Neural-network predictions (not simulated directly)

Calculations on Au(111) in contact with V-ended cubic perovskite-structured SrVO3(001) with ML-r²SCAN+rVV10 (remark: this method failed a lab check) yield a work of separation of 0.96 J/m².